Values estimated by a neural network for materials that may not exist (not simulated directly).

A dilute Au solute in V (P6/mmm, no. 191) was studied in ML-r2SCAN meta-GGA, where its solution energy referenced to the solute's elemental chemical potential equals -0.58 eV.